Estimated by a model fitted to DFT

Q: What does surrogate r²SCAN+rVV10 give for trigonal BeF₂ (10-11) with an orthorhombic BaPd (010) overlayer (remark: this method failed a lab check: work of separation)?
A: The work of separation is 0.88 J/m².

Task: estimate the surrogate r²SCAN+rVV10 result for monoclinic Bi₂O₃ (10-1) with a tetragonal FePt (100) overlayer (remark: this method failed a lab check: work of separation).
Answer: work of separation 1.62 J/m²

Task: estimate the surrogate r²SCAN+rVV10 result for tetragonal ZnSnP₂ (100) with an orthorhombic Y₃Ge₅ (011) overlayer (remark: this method failed a lab check: work of separation).
Answer: work of separation 1.16 J/m²

Task: estimate the surrogate r²SCAN+rVV10 result for Fm-3m InTe(111) on P4/mbm Nb3B2(100).
Answer: work of separation 2.25 J/m²